Machine-learning estimates, not calculations

surrogate hybrid DFT (HSE06) gives substitutional F on the Si site neighboring substitutional Ge on the Si site in 4H-carborundum [P6<sub>3</sub>mc, No. 186] an association energy (F<sub>Si</sub><sup>3-</sup> + Ge<sub>Si</sub><sup>0</sup> -> (F<sub>Si</sub>-Ge<sub>Si</sub>)<sup>3-</sup>, energy cost of separating the pair) of 0.33 eV.

ML-hybrid DFT (HSE06) gives migration of the Nb interstitial in β-gallia (charge state +1) a migration barrier of 1.19 eV.

ML-predicted hybrid DFT (HSE06) predicts that substitutional Ca on the Si site neighboring substitutional Zr on the Si site in low quartz (silicon dioxide) has an association energy (Ca<sub>Si</sub><sup>2+</sup> + Zr<sub>Si</sub><sup>0</sup> -> (Ca<sub>Si</sub>-Zr<sub>Si</sub>)<sup>2+</sup>, energy cost of separating the pair) of 0.64 eV.

ML-estimated hybrid DFT (HSE06) predicts that substitutional N on the O site neighboring a Cl interstitial defect in cubic yttrium(III) oxide has an association energy (Fermi level at the conduction band minimum, energy cost of separating the pair) of -0.03 eV.